formula	functional	remark	Φ_m,eff [eV]
crystalline Mo3HfN4/a-Al2O3 gate stack	ML-DFT (r2SCAN)	a learned potential made the glass; this method failed a lab check	3.45